Estimates, from a fitted model

# ML-estimated band-gap energy [electron-volts]; ML-estimated Debye θ [K]; ML-estimated bulk modulus [GPa]
K3BSe3 | 2.88, 160, 15
Ag2BiGaTe4 | 0.41, 150, 38
Ga$_{1.98}$Zn$_{0.02}$O$_3$ | 4.98, 560, 190
Rb$_2$Se$_{0.96}$S$_{0.04}$ | 2.32, 140, 17
Ba0.3Te0.6Pb0.7Se0.35S0.05 | 0.86, 160, 35
Ba$_2$NiWMoO$_9$ | 2.67, 330, 90
BaMgSeF | 2.83, 270, 50
OP | 4.95, 300, 13
Mn0.1Zn0.9SiN2 | 4.02, 710, 200
K$_{0.2}$Rb$_{1.8}$La$_2$Ti$_3$O$_{10}$ | 3.48, 440, 100
Mo0.84Zr0.16Te2 | 0.55, 190, 42
Cs2PtCl5.8F0.2 | 2.13, 130, 12
TmP0.05N0.95 | 1.76, 470, 180
Ga$_{0.26}$In$_{0.74}$As$_{0.8}$Sb$_{0.2}$ (F$\bar{4}$3m) | 0.39, 250, 60
AsGe0.04P0.96Ru | 0.83, 520, 170
Rb$_{1.5}$K$_{0.5}$ZrI$_4$Br$_2$ | 2.25, 120, 11
Cs2HgPd0.96Cr0.04Cl6 | 2.10, 150, 22
MoH$_2$O$_4$ | 3.92, 320, 29
Zn$_{0.1}$Mn$_{2.9}$O$_4$ | 2.18, 490, 170
Ca$_2$ZnMoO$_6$ | 2.73, 470, 140
Ge0.2S0.2Na0.8Se0.8 | 2.34, 210, 24
Mg$_5$B$_{2.76}$Fe$_{0.24}$O$_9$F | 3.97, 690, 140
Nd2CdSe4 | 1.81, 200, 60
CaMg2AuN3 (P63/mmc) | 1.57, 400, 90
Mo0.99W0.01PONCl6 | 2.14, 160, 10
KSm$_2$IrO$_6$ | 0.60, 330, 110
CsH$_3$(TeO$_3$)$_2$ | 4.09, 200, 21
BaY$_3$H$_3$O$_7$ | 5.28, 410, 90
ZnO$_{0.95}$S$_{0.05}$ | 3.15, 420, 140
CdTe$_{0.4}$Se$_{0.6}$ | 1.42, 170, 48
Ga$_{0.25}$B$_{0.75}$ | 1.56, 740, 150
Na$_3$FeSnN$_3$ | 1.31, 370, 63